Within ML-r²SCAN, Ba2Bi2O5 (space group P21/c) is found to have a mean longitudinal polar phonon of 43.8 meV.
cesium cadmium bromide (Cs2CdBr4) (space group I4/mmm) was studied in ML-r2SCAN+rVV10 and r2SCAN, where its mean longitudinal polar phonon equals 13.1 meV.
Within ML-r²SCAN, LuBi2O4F (space group P4/mmm) is found to have a mean longitudinal polar phonon of 50.0 meV.
aluminum niobium rhenium oxide (AlNbReO6) (space group P4_2/mcm) was studied in ML-r²SCAN, where its mean longitudinal polar phonon equals 78.8 meV.
Within ML-r²SCAN, barium vanadium platinum oxide (Ba4V2PtO10) (space group P-1) is found to have a mean longitudinal polar phonon of 37.2 meV.
Within ML-r²SCAN, SrPrAgO3 (space group P21/m) is found to have a mean longitudinal polar phonon of 48.5 meV.
cadmium zinc selenide (CdZnSe2) (space group C2) was studied in ML-r²SCAN, where its mean longitudinal polar phonon equals 26.8 meV.
Li(NH3)I (space group Cmc21) was studied in ML-r2SCAN+rVV10 and r2SCAN, where its mean longitudinal polar phonon equals 34.1 meV.
Within ML-r²SCAN, Cs2CdV2O6I2 (space group Cm) is found to have a mean longitudinal polar phonon of 26.4 meV.
Within ML-r²SCAN, potassium strontium vanadium oxide (K2SrV2O7) (space group P-1) is found to have a mean longitudinal polar phonon of 39.8 meV.
Within ML-r2SCAN+rVV10 and r2SCAN, P2TeSe6 (space group R3) is found to have a mean longitudinal polar phonon of 18.6 meV.
calcium zinc tungsten nitride (Ca2ZnWN4) (space group Pmn2_1) was studied in ML-r²SCAN, where its mean longitudinal polar phonon equals 62.7 meV.
Within ML-r2SCAN+rVV10 and r2SCAN, Sb2PtS6 (space group R3) is found to have a mean longitudinal polar phonon of 24.6 meV.
Within ML-r²SCAN, praseodymium gallium oxide (Pr3Ga5O12) (space group C2) is found to have a mean longitudinal polar phonon of 61.8 meV.
Within ML-r²SCAN, calcium aluminum oxide (Ca2Al2O5) (space group P2_1/c) is found to have a mean longitudinal polar phonon of 66.6 meV.
Within ML-r²SCAN, potassium gallium fluoride (K3GaF6) (space group P2_1/c) is found to have a mean longitudinal polar phonon of 36.6 meV.
Ge5Bi2B4O19 (space group Cmc2_1) was studied in ML-r²SCAN, where its mean longitudinal polar phonon equals 59.2 meV.
LiV3Rh4Sb4 (space group P-43m) was studied in ML-r²SCAN, where its mean longitudinal polar phonon equals 31.2 meV.
Within ML-r²SCAN, calcium strontium tin oxide (Ca4SrSn5O15) (space group P4/mmm) is found to have a mean longitudinal polar phonon of 58.1 meV.
Pb7Sb2F20 (space group Imm2) was studied in ML-r²SCAN, where its mean longitudinal polar phonon equals 35.6 meV.
Within ML-r2SCAN+rVV10 and r2SCAN, copper cadmium gallium telluride (CuCd2GaTe4) (space group I-42m) is found to have a mean longitudinal polar phonon of 21.3 meV.
Within ML-r²SCAN, samarium aluminum tungsten oxide (SmAlWO6) (space group P-31c) is found to have a mean longitudinal polar phonon of 69.5 meV.
Ca3C3Se (space group P3m1) was studied in ML-r²SCAN, where its mean longitudinal polar phonon equals 37.4 meV.
Within ML-r²SCAN, Ca6N2Se3 (space group R-3c) is found to have a mean longitudinal polar phonon of 41.2 meV.
Within ML-r²SCAN, sodium zinc telluride (Na2ZnTe2) (space group P2_1) is found to have a mean longitudinal polar phonon of 20.6 meV.
strontium vanadium oxide (Sr2V2O7) (space group Fd-3m) was studied in ML-r²SCAN, where its mean longitudinal polar phonon equals 64.8 meV.
lithium barium phosphide (LiBaP) (space group P6_3/mmc) was studied in ML-r²SCAN, where its mean longitudinal polar phonon equals 29.3 meV.
K8Ni3H12Br2 (space group Pm-3m) was studied in ML-r²SCAN, where its mean longitudinal polar phonon equals 28.5 meV.
Hf2N2O (space group P-3m1) was studied in ML-r²SCAN, where its mean longitudinal polar phonon equals 74.8 meV.
Within ML-r²SCAN, BaSiSeO6 (space group P312) is found to have a mean longitudinal polar phonon of 58.9 meV.
calcium zinc selenide (Ca2ZnSe3) (space group Pnma) was studied in ML-r²SCAN, where its mean longitudinal polar phonon equals 27.9 meV.
Within ML-r²SCAN, YbNbO4 (space group I41/a) is found to have a mean longitudinal polar phonon of 62.1 meV.